Estimated by a model fitted to DFT

Formula & Symmetry & System & Theory & Remark & Result \\
\hline
bixbyite scandium oxide & Ia-3, #206 & Mo interstitial migration, charge state +2 & surrogate hybrid DFT (HSE06) & - & migration barrier 2.18 eV \\
4H-silicon carbide & - & Ti$_{C}$-O$_{i}$ complex & estimated hybrid DFT (HSE06) & - & E$_{bind}$ (Ti$_{C}^{+1}$ + O$_{i}^{0}$ → (Ti$_{C}$-O$_{i}$)$^{+1}$, positive means attraction) 1.57 eV \\
zincblende zinc sulfide & F-43m, #216 & In$_{Zn}$-K$_{i}$ complex & ML-estimated hybrid DFT (HSE06) & - & E$_{bind}$ (p-type limit, E$_F$ = E$_v$, positive means attraction) -0.31 eV \\
tetragonal tin monoxide & - & Ti$_{Sn}$-W$_{Sn}$ complex & surrogate hybrid DFT (HSE06) & - & E$_{bind}$ (neutral pair from neutral constituents, positive means attraction) -0.02 eV \\
zircon-type ZrSiO$_4$ & I4$_1$/amd, #141 & Ta interstitial migration, charge state +5 & ML-estimated hybrid DFT (HSE06) & - & migration barrier 1.17 eV \\
calcium fluoride (CaF$_2$) & Fm-3m, #225 & C$_{F}$-Ga$_{F}$ complex & ML-predicted hybrid DFT (HSE06) & - & E$_{bind}$ (neutral pair from neutral constituents, positive means attraction) 4 eV \\
theta-alumina & - & Br$_{O}$-Mg$_{Al}$ complex & ML-estimated hybrid DFT (HSE06) & - & E$_{bind}$ (Br$_{O}^{+1}$ + Mg$_{Al}^{-1}$ → (Br$_{O}$-Mg$_{Al}$)$^{0}$, positive means attraction) 0.89 eV \\
wurtzite gallium nitride & P6$_3$mc, #186 & Ba$_{Ga}$-Mn$_{i}$ complex & surrogate hybrid DFT (HSE06) & - & E$_{bind}$ (neutral pair from neutral constituents, positive means attraction) 2.25 eV \\
hexagonal lanthanum oxide & P-3m1, #164 & Al substituting for La paired with vanadium in an interstitial position & ML-estimated hybrid DFT (HSE06) & - & E$_{bind}$ (Al$_{La}^{0}$ + vanadium$_{i}^{+2}$ → (Al$_{La}$-vanadium$_{i}$)$^{+2}$, positive means attraction) 0.9 eV \\
HfO2 & Pca21 & Si on O's site next to W on Hf's site & estimated hybrid DFT (HSE06) & shallow levels aren't counted & transition level ε(+4/+6) measured from the VBM 2.32 eV \\
HfZrO4 & Pc & W on Zr's site next to interstitial Mn, an ordered alloy & ML-predicted hybrid DFT (HSE06) & - & E$_{bind}$ (W$_{Zr}^{-1}$ + Mn$_{i}^{-1}$ → (W$_{Zr}$-Mn$_{i}$)$^{-2}$, positive means attraction) 0.86 eV \\
monoclinic gallium oxide & - & Ti$_{Ga}$-Y$_{Ga}$ complex & ML-hybrid DFT (HSE06) & - & E$_{bind}$ (Ti$_{Ga}^{0}$ + Y$_{Ga}^{0}$ → (Ti$_{Ga}$-Y$_{Ga}$)$^{0}$, positive means attraction) 0.04 eV \\
zincblende boron nitride & F-43m, #216 & diffusion of the Re$_{B}$-V$_{B}$ complex, charge state +1 & ML-estimated DFT (r2SCAN) & - & migration barrier 4.03 eV \\
rhombohedral lithium tantalate & R3c, #161 & Br interstitial migration, charge state -1 & ML-estimated DFT (r2SCAN) & - & migration barrier 1.19 eV \\
wurtzite aluminum nitride & P6$_3$mc, #186 & Mn$_{Al}$-Ti$_{Al}$ complex & ML-predicted hybrid DFT (HSE06) & - & E$_{bind}$ (Mn$_{Al}^{-1}$ + Ti$_{Al}^{0}$ → (Mn$_{Al}$-Ti$_{Al}$)$^{-1}$, positive means attraction) 0.3 eV \\
monoclinic zirconia & - & V$_{Zr}$-V$_{Zr}$ complex & surrogate hybrid DFT (HSE06) & shallow levels aren't counted & transition level ε(−8/−6) measured from the VBM 2.73 eV \\
sphalerite zinc selenide & - & Zn$_{Se}$-V$_{Zn}$ complex & ML-hybrid DFT (HSE06) & - & E$_{bind}$ (neutral pair from neutral constituents, positive means attraction) 4.23 eV \\
ordered zincblende Si$_{0.5}$Ge$_{0.5}$ & F-43m, #216 & Ni interstitial migration, charge state 0 & ML-estimated DFT (r2SCAN) & - & migration barrier 0.5 eV \\
C & Fd-3m & Be on C's site next to I on C's site & ML-predicted hybrid DFT (HSE06) & shallow levels aren't counted & transition level ε(−1/0) measured from the VBM 3.43 eV \\
InGaZnO4 & P2/m & Li on Zn's site next to Na on Ga's site, an ordered alloy & surrogate hybrid DFT (HSE06) & shallow levels aren't counted & transition level ε(−3/−2) measured from the VBM 1.75 eV \\
tetragonal rutile tin dioxide & - & Mn$_{i}$-Na$_{i}$ complex & surrogate hybrid DFT (HSE06) & shallow levels aren't counted & transition level ε(+1/+2) measured from the VBM 2.34 eV \\
argutite (germanium dioxide) & - & Mg$_{Ge}$-Sr$_{Ge}$ complex & ML-predicted hybrid DFT (HSE06) & - & E$_{bind}$ (Mg$_{Ge}^{-2}$ + Sr$_{Ge}^{-1}$ → (Mg$_{Ge}$-Sr$_{Ge}$)$^{-3}$, positive means attraction) -0.07 eV \\
rocksalt magnesium oxide & - & H$_{i}$-Na$_{i}$ complex & estimated hybrid DFT (HSE06) & - & E$_{bind}$ (neutral pair from neutral constituents, positive means attraction) 3.17 eV \\
zincblende gallium arsenide & F-43m, #216 & Hf$_{Ga}$-K$_{i}$ complex & surrogate hybrid DFT (HSE06) & shallow levels aren't counted & transition level ε(0/+2) measured down from the CBM 0.08 eV \\
GaSb & F-43m & Be migration by the interstitial mechanism, zinc-blende, charge +2 & estimated DFT (r2SCAN) & - & migration barrier 0.48 eV \\
cubic indium phosphide & F-43m, #216 & S$_{P}$-Cr$_{i}$ complex & estimated hybrid DFT (HSE06) & shallow levels aren't counted & transition level ε(+2/+3) measured from the VBM 0 eV \\
orthorhombic disilicon dinitride oxide & Cmc2$_1$, #36 & Mn interstitial migration, charge state +2 & surrogate DFT (r2SCAN) & - & migration barrier 0.47 eV \\